Estimates for ideal, clean interfaces

estimated r2SCAN+rVV10 gives Cmcm CrB(111) on Pm-3m LaSn3(111) a work of separation of 2.24 J/m².